{"compound": "Ba₂Mg₃InSi₄", "space_group": "#115", "method": "ML-DFT-r2SCAN", "interband ε2 (1 eV)": 8.8}
{"compound": "Au2SnTe4", "space_group": "I-42m", "method": "ML-r2SCAN+rVV10", "interband ε2 (1 eV)": 17.0}